PdLiF$_3$ [No. 11]; ML-DFT-r2SCAN; conduction-band effective mass 3.4 m_0